# Estimates from a network trained on simulations for possibly hypothetical materials (not first-principles results)

compound, symmetry, system, method, remark, result
SnPt2S3, P41212, interstitial H, ML-r2SCAN with HSE06 band edges, further charges may be stable, (+1/0) level relative to the valence band maximum 1.09 eV
a-Al2O3 with an IrMo metal gate, -, -, ML-r²SCAN, a learned potential made the glass, work per unit area to separate the interface without relaxation 2.27 J/m2
Ge2Na3Se6U, "C2/m, monoclinic", -, ML-r2SCAN+rVV10, -, hole effective mass m_h* 0.95 m0
Ga, "R-3m, rhombohedral", isolated Si solute atom, ML-r2SCAN+rVV10, -, impurity solution energy relative to its pure element 0.71 eV
"glassy W41Ba40Si13N6 (at.%, ρ = 2.921 g/cm³)", -, -, ML-r²SCAN, a learned potential made the glass, ε(0) 15.7
FeGe/AlN (10-10), -, -, ML-r2SCAN with HSE06 band edges, this method failed a lab check, Schottky barrier to the conduction band 2.45 eV
BaMg2Sb2 (0001)/MgB4 (101) stack, -, -, ML-r2SCAN+rVV10 with HSE06 band edges, -, ΔE_v (film relative to the substrate) -0.80 eV
"glassy La2O3–SiO2–Ta2O5 (52.9 mol% La2O3, 31.9 mol% SiO2, 15.1 mol% Ta2O5)", -, -, ML-HSE06, a learned potential made the glass, estimated E_gap (incl. tail states) 5.24 eV
YMgScS4, Imma, -, ML-r2SCAN+rVV10, -, CBM effective mass 0.54 m0
"a-HfO2 with a crystalline MoLa metal gate, interfacial oxygen 2 nm⁻²", -, -, ML-r²SCAN, a learned potential made the glass; this method failed a lab check, effective work function of the metal on the dielectric 3.30 eV
(001)-oriented B2BaNb surface, "Pmmn, orthorhombic", -, ML-r²SCAN, -, E_surf 0.25 J/m2
LiBiSe2, P-3m1, -, ML-r2SCAN+rVV10, -, CBM effective mass 0.237 m0
(10-12)-oriented CuSn3Zr5 surface, "P6_3/mcm, hexagonal", -, ML-r²SCAN, -, E_surf 1.62 J/m2
Nb2Pd3Se8, Pbam, Cr on Nb's site, ML-r2SCAN with HSE06 band edges, further charges may be stable, (0/-1) level relative to the valence band maximum 0.78 eV
"glassy Mo84N7H9 (at.%, ρ = 2.380 g/cm³)", -, -, ML-r²SCAN, a learned potential made the glass, ε(0) 17.0
Ho2Ru3Si5, Ibam, "neutral Ru vacancy, Ru-rich", ML-r²SCAN, -, defect formation energy 2.62 eV
F8H2Na2Pd, "C2/m, monoclinic", -, ML-r²SCAN, -, hole effective mass m_h* 10.4 m0
H2Na5O12PbTe2, "Fdd2, orthorhombic", -, ML-HSE06, -, estimated electronic band gap 1.78 eV
CaPt2Sc5, "Immm, orthorhombic", -, ML-r²SCAN, -, ΔE_f -0.73 eV atom⁻¹
La2S3Y, "I4/mmm, tetragonal", -, ML-r²SCAN, -, free-carrier plasma frequency 5.39 eV
(001)-oriented GaO3Ta surface, "C2/m, monoclinic", from the bulk band edges, ML-r²SCAN, -, ionisation energy 5.62 eV
Pd (001) in contact with BN (110) (zinc blende type), -, -, ML-r2SCAN+rVV10 with HSE06 band edges, -, Schottky barrier to the conduction band 3.19 eV
BaAlAg5SnAu2, Imm2, -, ML-r²SCAN, -, estimated electronic band gap 0.00 eV
Ag2CaSe4Si, "P-1, triclinic", -, ML-r²SCAN, -, modulus of rigidity 12.6 GPa
Cu5GaO4, R-3m, -, ML-r2SCANh, -, estimated electronic band gap 1.31 eV
(112)-oriented Cl4CsH2Rb surface, "I422, tetragonal", from the bulk band edges, ML-r2SCAN+rVV10, -, ionisation energy 6.99 eV
GeSb6Te12Th, "P3m1, trigonal", -, ML-HSE06, -, estimated electronic band gap 0.78 eV
Al2BaTe4, "P4/nbm, tetragonal", tellurium-on-aluminum antisite defect, ML-r2SCAN+rVV10 with HSE06 band edges, further charges may be stable, (+1/0) level relative to the valence band maximum 1.04 eV
Ga3GeTi2, "C222_1, orthorhombic", "(Ge_Ga + Ga_Ge) defect complex, charge: 0", ML-r²SCAN, -, energy cost of swapping two nearby atoms 0.15 eV
Zn0.5625Mg0.4375S0.3125Se0.6875/AlP0.6875Sb0.3125 on GaAs(001), -, -, ML-HSE06 + spin-orbit coupling, this method failed a lab check, ΔE_c (second layer relative to the first layer) -0.12 eV
ClNdO, "P4/nmm, tetragonal", "chlorine vacancy diffusion, ion charge: 3, path: the easiest", ML-r2SCAN on a learned potential's paths, -, migration energy barrier 0.68 eV
AuGa5Te8, "P-1, triclinic", -, ML-r2SCAN+rVV10, -, ΔE_f -0.32 eV atom⁻¹